Estimates, from a fitted model

compound | ML-estimated refractive index
Eu₂S₃ 2.77
Al₀.₂₅Ga₀.₇₅PO₄ 1.59
V₅Rb₃Y₃Cl₂₂ 1.71
N2O6Zn [Pa-3] 1.63
MnClF 1.64
Ca₁.₀₃Mg₀.₁₁₅Mn₀.₈₄Fe₀.₀₀₄₅Co₀.₀₁₀₅C₂O₆ 1.69
NiGe4H6O6 1.80
Ag₅Fe₃F₁₄ 1.73
F7HfSm 1.46
RbScGe₂O₆ 1.74
H₈MoSe₄O₂ 2.17
MgC₂N₂ 1.42
GdLiCs₂Br₆ 1.74
Na2NdH4IO4 1.70
PdEuF₄ 1.66
Ba₀.₆₆Cd₀.₃₄F₂ 1.52
Tm3Bi5O12 [Pmna] 2.32
K₆Te₂Pb₃Cl₂₆ 1.76
NaYTe2O6 1.91
YSr₂SbO₆ 1.90
MgP₂H₂F₁₄ [Pnma] 1.30
GdScB2O6 [R-3] 1.83
MoGdClO₄ [P-1] 1.90
K₁₂Al₂Ca₃O₁₂ 1.66
Cu2Ca(BO3)2 1.79
SrSbF₇ 1.38
Al5AgTe8 2.75
NiAsH5O5 1.66
Ce₂CuSe₄O₁₂ 1.87
W₂EuNaO₈ 1.99
Hg₃YCs₃F₁₂ 1.54
GdIO 2.17